Approximate values from a learned model for materials that may not exist.

Within ML-r2SCAN, the a-Al2O3–NbRu interface (remark: a learned potential made the glass) is found to have a work of separation with slabs frozen at the interface geometry of 2.43 J/m^2.

melt-quenched amorphous (Sc2O3)0.439(HfO2)0.561 was studied in ML-r2SCAN+rVV10 (remark: a learned potential made the glass), where its energy of formation from the elements equals -3.77 eV per atom.

cubic CdSe(110) on a BaSrTi2O6(100) [perovskite (110)] substrate was studied in ML-r2SCAN+rVV10 with HSE06 band edges, where its VBO (film − the substrate) equals 1.83 eV.

β-(Al0.375Ga0.625)2O3/β-(In0.25Ga0.75)2O3, (010) orientation, at the in-plane lattice constant of β-In0.25Ga1.75O3 was studied in an ML model of a dielectric-dependent hybrid+SOC (remark: this method failed a lab check), where its CBO (second layer − the first layer) equals -1.13 eV.

amorphous As15Se71S14 was studied in ML-r2SCAN with HSE06's shift (remark: a learned potential made the glass; this method failed a lab check), where its estimated E_Tauc equals 1.55 eV.

melt-quenched amorphous La0.51Si0.32Y0.09Ta0.08O1.265N0.316 was studied in ML-HSE06 (remark: a learned potential made the glass), where its estimated Eg including tail states equals 4.25 eV.

the a-HfO2–Pt3Pb interface, with 7 O/nm² at the interface was studied in ML-r2SCAN (remark: a learned potential made the glass; this method failed a lab check), where its EWF equals 5.81 eV.

Within ML-r2SCAN, LaYZrPdO7 (space group No. 12) is found to have a shear elastic modulus of 73 GPa.

Within ML-HSE06+SOC, Hg0.125Zn0.875Se0.9375Te0.0625/InGaAs (In content 75%), (001) orientation, at the in-plane lattice constant of GaAs0.125P0.875 (remark: this method failed a lab check) is found to have a VBO (first layer − the second layer) of -0.82 eV.

Within ML-r2SCAN+rVV10, SrHg(110) on a HoRh(110) substrate (remark: this method failed a lab check) is found to have a work of separation W_sep of 1.84 J/m^2.

Within ML-r2SCAN, a (110)-oriented ordered LiMg0.5Hg0.5 surface (space group No. 216) is found to have a γ_surf of 0.69 J/m^2.

Within ML-r2SCAN, the a-Al2O3–crystalline RuVC2 interface, with 4.5 O/nm² at the interface (remark: a learned potential made the glass) is found to have a work of separation with slabs frozen at the interface geometry of 2.19 J/m^2.